Estimates, from a fitted model

# ML-estimated Debye temperature [K]; ML-estimated Young's modulus [GPa]; ML-estimated nanoindentation hardness [GPa]; ML-estimated formation enthalpy [eV/atom]
intermetallic ErAlNi<sub>2</sub>: 311 132 5.6 -0.56
Mo<sub>5</sub>P<sub>1.47</sub>B<sub>1.53</sub>: 475 338 14.4 -0.43
As<sub>2</sub>NiFe: 365 173 5.2 -0.28
SrGa0.3Al0.7Ge: 278 85 3.67 -0.55
Li<sub>0.88</sub>Nb<sub>3</sub>O<sub>0.3</sub>N<sub>3.7</sub>: 503 339 18.2 -1.30
yttrium platinum oxide (Y<sub>2</sub>Pt<sub>2</sub>O<sub>7</sub>): 446 237 13.3 -2.26
CeGeSi (P63/mmc): 311 122 4.38 -0.68
BaMg2As2: 318 84 4.06 -1.09
strontium yttrium nickel oxide (SrY<sub>2</sub>NiO<sub>5</sub>): 420 184 7.7 -3.10
Ge2N2O7: 274 33.5 2.06 -0.78
Ge<sub>4</sub>P<sub>3</sub>: 356 98 3.97 -0.09
intermetallic CeInCo: 230 87 5.0 -0.43
intermetallic Ga<sub>2</sub>Re: 373 237 7.2 -0.18
NiRh2: 462 303 1.33 0.02
CeSbPt: 225 109 3.95 -1.22
Tm<sub>3</sub>Si<sub>4</sub>Pd<sub>4</sub>: 320 164 7.1 -1.00